Estimates from a network trained on simulations for materials that may not exist (not simulated directly):

Na3 O4 V1 in #215, neutral O-site vacancy, O-rich
functional: ML-r²SCAN+rVV10
ΔE_f: 5.47 eV

Fr2Ta3Te6 in C2/m, (10-1) surface
functional: ML-r²SCAN
WF: 3.53 eV

Ba1 Be4 Si1 in #216
functional: ML-GGA-PBEsol
room-temperature resistivity: 34.8 μΩ cm

Ca2 Hf12 P7 in #174
functional: ML-r²SCAN
elastic shear modulus: 76 GPa

O9 P2 Zr2 in #12, Zr_P + P_Zr antisite pair, charge: 0
functional: ML-r²SCAN
close anti-site pair energy: 4.33 eV

Ag1 Ce1 F2 Se1 in #166
functional: ML-HSE
estimated band gap: 2.59 eV

Pd4 Sb2 Y1 in #136
functional: ML-r²SCAN
room-temperature resistivity: 44.2 μΩ cm

Ba2 Ca1 La1 Te4 in #10
functional: ML-r²SCAN+rVV10
Drude plasma frequency: 2.82 eV

Fe2 Ga1 Ti3 in #123
functional: ML-r²SCAN
Drude plasma frequency: 3.48 eV

CdIn2SiN4 in I-42m
functional: ML-r²SCAN+rVV10
isotopically pure average lattice thermal conductivity at 300 K (r2SCAN, BTE): 33 W/(m·K)

Pd₂Si/ZnO(000-1) Schottky junction
functional: ML-r²SCAN with HSE06 band edges
remark: this method failed a lab check
n-SBH: 0.59 eV

I6 Se2 Sn5 in #12
functional: ML-HSE
estimated band gap: 1.51 eV

Bi6 Ca2 O11 in #1
functional: ML-r²SCAN
ε(0): 26.4

Mg1 O20 Ti10 V1 in #229
functional: ML-HSEsol
estimated band gap: 0.18 eV

Mg1 Ni2 O3 in #71, (112) facet, from the bulk band edges
functional: ML-r²SCAN+U
VBM depth below vacuum: 5.41 eV

EuPdCd in Pnma
functional: ML-r²SCAN
elastic shear modulus: 22.6 GPa

crystalline Hf₃SnN₄ on a ZrO₂ substrate
functional: ML-r²SCAN
remark: a learned potential made the glass
work of separation with slabs frozen at the interface geometry: 2.05 J/m^2

C1 Ge1 Ru3 in #140, Ge_Ru + Ru_Ge antisite pair, charge: 0
functional: ML-r²SCAN
close anti-site pair energy: 3.40 eV

Li4Mg9Si4Ag2Ge2 in I4/mmm
functional: ML-HSE
estimated band gap: 0.06 eV

Nb3 S2 in #139
functional: ML-r²SCAN+rVV10
Drude plasma frequency: 4.50 eV

ordered LaOBr₀.₂₅Cl₀.₇₅ in #9, Cl-site vacancy, defect formation energy minimized over growth conditions
functional: ML-r²SCAN with HSE06 band edges
remark: further charges may be stable
midgap formation energy: -0.94 eV

AgTaO3/SrHf0.75Ti0.25O3 on La0.5Bi0.5InO3(001)
functional: an ML model of a dielectric-dependent hybrid with spin–orbit coupling
remark: this method failed a lab check
valence band offset E_v(AgTaO₃) − E_v(SrHf₀.₇₅Ti₀.₂₅O₃): 0.74 eV

O12 Sr4 Ti3 Zn1 in #229
functional: ML-HSE
estimated band gap: 0.00 eV

TiN(001) on CaMoO4(001) (scheelite structure)
functional: ML-r²SCAN+rVV10 with HSE06 band edges
n-SBH: 0.34 eV